# Predictions of a model fitted to DFT for known or invented materials (not first-principles results)

ML-HSE06 run on EuKSe4Si (P2_1) finished: predicted band gap = 0.68 eV
ML-r2SCAN+rVV10 run on As4Be2GeSi (I-4) finished: G = 61 GPa